Learned estimates of DFT results for possibly hypothetical materials:

With ML-r2SCAN+rVV10, we obtain for a monoclinic HgMg2Te3(010) slab in Cc (from the bulk band edges) a VBM depth below vacuum of 5.8 eV.
With ML-HSE06 hybrid DFT, we obtain for a hexagonal GaSiSe(10-10) slab in P63mc (from the bulk band edges) a VBM depth below vacuum of 5.2 eV.
With ML-r2SCAN+rVV10, we obtain for a triclinic C3H12BrRaS8P2(010) slab in P-1 (from the bulk band edges) a VBM depth below vacuum of 5.9 eV.
With ML-HSE06 hybrid DFT, we obtain for a monoclinic BaSr3Ca2In2Se5S12(11-2) slab in P2/m (from the bulk band edges) a VBM depth below vacuum of 5.5 eV.
Calculations on a monoclinic copper(II) pyrophosphate(001) slab in P21/m (from the bulk band edges) with ML-r2SCAN meta-GGA yield a VBM depth below vacuum of 7.4 eV.
With ML-r2SCAN+rVV10, we obtain for a monoclinic selenium trioxide(010) slab in Pc (from the bulk band edges) a VBM depth below vacuum of 9.9 eV.
With ML-r2SCAN meta-GGA, we obtain for the (001) surface of ScGaN2 in Pnma (from the bulk band edges) a VBM depth below vacuum of 5.4 eV.
With ML-r2SCAN+rVV10, we obtain for the (100) surface of YCuSe2 in P21/c (from the bulk band edges) a VBM depth below vacuum of 5.3 eV.